Estimated by a model fitted to DFT

| formula | theory | remark | W_sep [J/m²] |
|---|---|---|---|
| Pm-3m BaNbO3(100) on P63/mmc NiSb(10-11) | ML-r²SCAN+rVV10 | - | 2.2 |
| I4/mmm In(110) on Cmcm CaAg(010) | ML-r²SCAN+rVV10 | - | 1.46 |
| iron (100)/silver subfluoride (01-11) stack | ML-r²SCAN+rVV10 | - | 2.33 |
| Gd2BiO2 (001)/erbium oxyselenide (01-11) stack | ML-r²SCAN+rVV10 | this method failed a lab check: work of separation | 1.69 |
| cadmium oxide (100)/Ba2ZnAs2 (010) stack | ML-r²SCAN+rVV10 | - | 0.83 |
| arsenic (0001)/magnesium silicon nitride (100) stack | ML-r²SCAN+rVV10 | this method failed a lab check: work of separation | 0.73 |
| magnesium (10-10)/silver aluminum telluride (101) stack | ML-r²SCAN+rVV10 | this method failed a lab check: work of separation | 0.94 |
| ZrIr3 (100)/diplatinum silicide (100) stack | ML-r²SCAN+rVV10 | - | 4.13 |